# Estimates from a network trained on simulations for known or invented materials

We ran ML-DFT (r2SCAN) on Ca2Ni2Sb3 (Cmcm, No. 63) and found that its interband imaginary permittivity ε″ at 3 eV is 10.8.
When S3NiSi3 (C2/m, No. 12) is calculated with ML-DFT (r2SCAN), the interband imaginary permittivity ε″ at 3 eV is 9.0.
We ran ML-DFT (r2SCAN) on Ti10Al3Pt2Rh4C6 (Pc, No. 7) and found that its interband imaginary permittivity ε″ at 3 eV is 16.8.
When BaRuIrP2 (I-4m2, No. 119) is calculated with ML-DFT (r2SCAN), the interband imaginary permittivity ε″ at 3 eV is 9.9.
When Mg3ZrIr2N2 (Fmmm, No. 69) is calculated with ML-DFT (r2SCAN), the interband imaginary permittivity ε″ at 3 eV is 9.2.
We ran ML-DFT (r2SCAN) on Sc2Al2Cu15Sn3 (Cm) and found that its interband imaginary permittivity ε″ at 3 eV is 12.6.
We ran ML-DFT (r2SCAN) on Ca2Al2Sn (C2/c, No. 15) and found that its interband imaginary permittivity ε″ at 3 eV is 13.5.
We ran ML-DFT (r2SCAN) on Er5Pt2Bi (I4/mcm, No. 140) and found that its interband imaginary permittivity ε″ at 3 eV is 9.6.
We ran ML-DFT (r2SCAN) on ZrCo5N2 (Immm) and found that its interband imaginary permittivity ε″ at 3 eV is 15.3.
When La2Zn3Pd (Fd-3m) is calculated with ML-DFT (r2SCAN), the interband imaginary permittivity ε″ at 3 eV is 8.8.
We ran ML-DFT (r2SCAN) on FeNiIr4Cu2 (P4/mmm, No. 123) and found that its interband imaginary permittivity ε″ at 3 eV is 15.9.
We ran ML-DFT (r2SCAN) on La2MgGe2 (P4/mbm) and found that its interband imaginary permittivity ε″ at 3 eV is 15.0.
When Mg5Zr2In4Au8 (P-3m1, No. 164) is calculated with ML-DFT (r2SCAN), the interband imaginary permittivity ε″ at 3 eV is 12.5.
When ZnCu3Be4 (Imm2, No. 44) is calculated with ML-DFT (r2SCAN), the interband imaginary permittivity ε″ at 3 eV is 13.6.
When Hf2NZn2 (P4mm, No. 99) is calculated with ML-DFT (r2SCAN), the interband imaginary permittivity ε″ at 3 eV is 14.4.
We ran ML-DFT (r2SCAN) on Mg5Pt6Mn (Cmmm, No. 65) and found that its interband imaginary permittivity ε″ at 3 eV is 11.1.